Fddd TiGe2(010) on F-43m BAs(111)A, fit 3 / ML-r2SCAN+rVV10 with HSE06 band edges (remark: this method failed a lab check) / Schottky barrier to the conduction band: 1.20 eV
AlN(10-10) [P6_3mc] with a HfW2(110) [Fd-3m] overlayer / ML-r2SCAN+rVV10 with HSE06 band edges (remark: this method failed a lab check) / Schottky barrier to the conduction band: 2.47 eV
Rb2PtC2(10-10) [P-3m1] with a Sb2Te(0001) [P-3m1] overlayer / ML-r2SCAN+rVV10 with HSE06 band edges (remark: this method failed a lab check) / Schottky barrier to the conduction band: 1.45 eV
AgLaOS(102) [P4/nmm] with a Nb3Te(110) [Pm-3n] overlayer / ML-r2SCAN+rVV10 with HSE06 band edges (remark: this method failed a lab check) / Schottky barrier to the conduction band: 0.36 eV
Gd2Ti2O7(100) [Fd-3m] with a Bi(01-15) [R-3m] overlayer / ML-r2SCAN+rVV10 with HSE06 band edges (remark: this method failed a lab check; 4f levels left out) / Schottky barrier to the conduction band: 1.03 eV
Ga7Te10(01-12) [R32] with a Ti6Ge5(010) [Ibam] overlayer / ML-r2SCAN+rVV10 with HSE06 band edges (remark: this method failed a lab check) / Schottky barrier to the conduction band: 0.80 eV
CdF2(111) [Fm-3m] with a TaS2(0001) [P6_3/mmc] overlayer / ML-r2SCAN+rVV10 with HSE06 band edges (remark: this method failed a lab check) / Schottky barrier to the conduction band: 2.16 eV
SmSF(001) [P4/nmm] with an Ag(100) [Fm-3m] overlayer / ML-r2SCAN+rVV10 with HSE06 band edges (remark: this method failed a lab check; 4f levels left out) / Schottky barrier to the conduction band: -0.19 eV
Im-3m Na(110) on Fddd Sc2Te3(001) / ML-r2SCAN+rVV10 with HSE06 band edges (remark: this method failed a lab check) / Schottky barrier to the conduction band: 0.01 eV
CdSe(110) [F-43m] with a Ni(111) [Fm-3m] overlayer, lattice match 2 / ML-r2SCAN+rVV10 with HSE06 band edges (remark: this method failed a lab check) / Schottky barrier to the conduction band: -0.32 eV
CdSe(100) [F-43m] with a LaRh(001) [Cmcm] overlayer / ML-r2SCAN+rVV10 with HSE06 band edges (remark: this method failed a lab check) / Schottky barrier to the conduction band: -0.05 eV
SrMg2N2(0001) [P-3m1] with a ThN(110) [Fm-3m] overlayer / ML-r2SCAN+rVV10 with HSE06 band edges (remark: this method failed a lab check) / Schottky barrier to the conduction band: 0.81 eV
BaCu2O2(100) [I4_1/amd] with a ThSe(100) [Fm-3m] overlayer / ML-r2SCAN+rVV10 with HSE06 band edges (remark: this method failed a lab check) / Schottky barrier to the conduction band: 0.13 eV
CdS(100) [F-43m] with a C(0001) [P6_3/mmc] overlayer / ML-r2SCAN+rVV10 with HSE06 band edges (remark: this method failed a lab check) / Schottky barrier to the conduction band: 0.73 eV
Fm-3m Pd(100) on I4/mcm BaTe2(101) / ML-r2SCAN+rVV10 with HSE06 band edges (remark: this method failed a lab check) / Schottky barrier to the conduction band: 1.03 eV
C(110) [Fd-3m] with a MoSi2(101) [I4/mmm] overlayer, lattice match 3 / ML-r2SCAN+rVV10 with HSE06 band edges (remark: this method failed a lab check) / Schottky barrier to the conduction band: 4.21 eV
SnS2(0001) [P-3m1] with a Cu(100) [Fm-3m] overlayer / ML-r2SCAN+rVV10 with HSE06 band edges (remark: this method failed a lab check) / Schottky barrier to the conduction band: 0.50 eV
ZnSe2(100) [Pa-3] with a Co(0001) [P6_3/mmc] overlayer / ML-r2SCAN+rVV10 with HSE06 band edges (remark: this method failed a lab check) / Schottky barrier to the conduction band: 1.36 eV
SnTe(100) [Fm-3m] with an Al(100) [Fm-3m] overlayer / ML-r2SCAN+rVV10 with HSE06 band edges (remark: this method failed a lab check) / Schottky barrier to the conduction band: 0.36 eV
P-6m2 MoC(10-10) on P-6m2 GaSe(0001) / ML-r2SCAN+rVV10 with HSE06 band edges (remark: this method failed a lab check) / Schottky barrier to the conduction band: 1.46 eV
MgS(100) [Fm-3m] with a PtCoO2(0001) [R-3m] overlayer / ML-r2SCAN+rVV10 with HSE06 band edges (remark: this method failed a lab check) / Schottky barrier to the conduction band: 0.75 eV
BN(110) [F-43m] with a V(100) [Im-3m] overlayer / ML-r2SCAN+rVV10 with HSE06 band edges (remark: this method failed a lab check) / Schottky barrier to the conduction band: 3.06 eV
P6/mmm TaB2(10-12) on F-43m GaN(110) / ML-r2SCAN+rVV10 with HSE06 band edges (remark: this method failed a lab check) / Schottky barrier to the conduction band: 0.76 eV
R-3c Ni3C(01-12) on R-3m Sb2Te3(0001) / ML-r2SCAN+rVV10 with HSE06 band edges (remark: this method failed a lab check) / Schottky barrier to the conduction band: -0.08 eV
Li2PdO2(011) [Immm] with a Ta2Si(101) [I4/mcm] overlayer / ML-r2SCAN+rVV10 with HSE06 band edges (remark: this method failed a lab check) / Schottky barrier to the conduction band: 1.06 eV
SiO2(110) [I-42d] with a Ti2AlN(0001) [P6_3/mmc] overlayer / ML-r2SCAN+rVV10 with HSE06 band edges (remark: this method failed a lab check) / Schottky barrier to the conduction band: 2.44 eV
Pm-3m YZn(110) on P42/mmc PtS(101) / ML-r2SCAN+rVV10 with HSE06 band edges (remark: this method failed a lab check) / Schottky barrier to the conduction band: 0.61 eV
Y2O3(110) [Ia-3] with a PdTe(10-10) [P6_3/mmc] overlayer / ML-r2SCAN+rVV10 with HSE06 band edges (remark: this method failed a lab check) / Schottky barrier to the conduction band: 2.90 eV
Pm-3m YB6(111) on I-42m Cu2HgGeS4(001) / ML-r2SCAN+rVV10 with HSE06 band edges (remark: this method failed a lab check) / Schottky barrier to the conduction band: 0.08 eV
CaO(100) [Fm-3m] with a SrAg5(0001) [P6/mmm] overlayer, lattice match 2 / ML-r2SCAN+rVV10 with HSE06 band edges (remark: this method failed a lab check) / Schottky barrier to the conduction band: 2.52 eV
MoS2(0001) [P6_3/mmc] with a Ti2AlC(0001) [P6_3/mmc] overlayer / ML-r2SCAN+rVV10 with HSE06 band edges (remark: this method failed a lab check) / Schottky barrier to the conduction band: 0.65 eV
P63/mmc Nd(0001) on I4/mcm SrS2(001) / ML-r2SCAN+rVV10 with HSE06 band edges (remark: this method failed a lab check; 4f levels left out) / Schottky barrier to the conduction band: 0.81 eV